# Surrogate-model predictions for real and hypothetical materials (not calculations)

ML-r2SCAN meta-GGA run on Mn5Al3Fe15Cu (Fm-3m, no. 225), (111)-oriented surface finished: work function Φ = 4.12 eV